## CaNdAl3O7 (#35)
ML-r²SCAN, quasi-harmonic to first order results
direction-averaged linear expansion coefficient α_L(300 K) computed with the r2SCAN functional: 7.4 ppm/°C

## monolayer GeS on NbC(100)
ML-r²SCAN+rVV10 with HSE06 band edges results
remark: this method failed a lab check
n-type barrier height: 0.56 eV

## Y12Fe2In3 (I4/mmm), (112) surface
ML-GGA-PBEsol results
surface formation energy: 1.14 J m⁻²

## amorphous Al40La39Zr21 oxide
ML-r²SCAN+rVV10 results
remark: a learned potential made the glass
Young modulus: 104 GPa

## VTa11Pd24(21-1) surface (#5)
ML-r²SCAN results
surface formation energy: 2.12 J m⁻²

## beryllium/Ga2AsP(001) interface
ML-r²SCAN results
specific interfacial energy: 1.61 J m⁻²

## Cr in the Cu matrix (T = 750 K)
ML-r²SCAN results
ΔG_seg at grain boundaries: -0.30 eV

## zirconia with a Re3Mg metal gate
ML-r²SCAN results
remark: a learned potential made the glass; this method failed a lab check
effective metal work function: 3.64 eV